In4CY3 in R-3m, #166
functional: ML-DFT (r2SCAN)
mean interband ε2 from 800 to 2500 nm: 36.6

Ca2Cd3As4 in Ibam
functional: ML-DFT (r2SCAN)
mean interband ε2 from 800 to 2500 nm: 3.8

La2Pd4BSi3 in P-4m2, #115
functional: ML-DFT (r2SCAN)
mean interband ε2 from 800 to 2500 nm: 33.1

LaPtAu in Pmma
functional: ML-DFT (r2SCAN)
mean interband ε2 from 800 to 2500 nm: 28.7

HfMn4Cr2Pt8 in P4/mmm
functional: ML-DFT (r2SCAN)
mean interband ε2 from 800 to 2500 nm: 34.8

ZnGeC in P-3m1, #164
functional: ML-DFT (r2SCAN)
mean interband ε2 from 800 to 2500 nm: 10.1

La2Ir2Ag in Immm, #71
functional: ML-DFT (r2SCAN)
mean interband ε2 from 800 to 2500 nm: 27.2

La2SiNi2Ge3Ir2 in P-31m, #162
functional: ML-DFT (r2SCAN)
mean interband ε2 from 800 to 2500 nm: 30.6

Ag2CuGa8 in P4/mmm
functional: ML-DFT (r2SCAN)
mean interband ε2 from 800 to 2500 nm: 75.2

BaRu4Li12 in Im-3, #204
functional: ML-DFT (r2SCAN)
mean interband ε2 from 800 to 2500 nm: 33.3

Sc5Ti2Si5BiAu in Cmcm, #63
functional: ML-DFT (r2SCAN)
mean interband ε2 from 800 to 2500 nm: 31.9

Ba6IrAu2 in Pnnm, #58
functional: ML-DFT (r2SCAN)
mean interband ε2 from 800 to 2500 nm: 22.7

SrSbAs in P21/m, #11
functional: ML-r²SCAN+rVV10
mean interband ε2 from 800 to 2500 nm: 25.2

YbNiAl2 in Immm, #71
functional: ML-DFT (r2SCAN)
mean interband ε2 from 800 to 2500 nm: 42.7

Nb8Fe in I4/mmm, #139
functional: ML-DFT (r2SCAN)
mean interband ε2 from 800 to 2500 nm: 57.7

Mg2Sc5Bi2P2N in P4/mmm, #123
functional: ML-DFT (r2SCAN)
mean interband ε2 from 800 to 2500 nm: 13.7

BaAg2AlS4 in I222, #23
functional: ML-r²SCAN+rVV10
mean interband ε2 from 800 to 2500 nm: 6.1

Y4SbCu7 in Cm, #8
functional: ML-DFT (r2SCAN)
mean interband ε2 from 800 to 2500 nm: 42.5

LaRhAl in Pnma, #62
functional: ML-DFT (r2SCAN)
mean interband ε2 from 800 to 2500 nm: 37.0

TbBa3Pd8 in R3m, #160
functional: ML-DFT (r2SCAN)
mean interband ε2 from 800 to 2500 nm: 21.4

Ni3Rh4 in R-3m, #166
functional: ML-DFT (r2SCAN)
mean interband ε2 from 800 to 2500 nm: 76.2

LaZn2Sn6 in P4/mmm, #123
functional: ML-DFT (r2SCAN)
mean interband ε2 from 800 to 2500 nm: 76.9

CoRu2Ag in Cm, #8
functional: ML-DFT (r2SCAN)
mean interband ε2 from 800 to 2500 nm: 67.3

Ga12Pt in I4/mmm, #139
functional: ML-DFT (r2SCAN)
mean interband ε2 from 800 to 2500 nm: 102.2

TiPt9Ga2 in P4/mmm
functional: ML-DFT (r2SCAN)
mean interband ε2 from 800 to 2500 nm: 30.3

SrHg3Rh4O12 in P-62m, #189
functional: ML-DFT (r2SCAN)
mean interband ε2 from 800 to 2500 nm: 7.2

Sc2Pd9Mg in P4/mmm
functional: ML-DFT (r2SCAN)
mean interband ε2 from 800 to 2500 nm: 24.7

VNbS4 in P2/m, #10
functional: ML-r²SCAN+rVV10
mean interband ε2 from 800 to 2500 nm: 10.9

Zr2TaAs6 in C2/m, #12
functional: ML-r²SCAN+rVV10
mean interband ε2 from 800 to 2500 nm: 24.8

Hf5TcRh4 in P4/mmm, #123
functional: ML-DFT (r2SCAN)
mean interband ε2 from 800 to 2500 nm: 29.7

Ba2Ti2Al7AgRu3 in P-4m2, #115
functional: ML-DFT (r2SCAN)
mean interband ε2 from 800 to 2500 nm: 29.2

NiIrSe in P-62m, #189
functional: ML-DFT (r2SCAN)
mean interband ε2 from 800 to 2500 nm: 38.6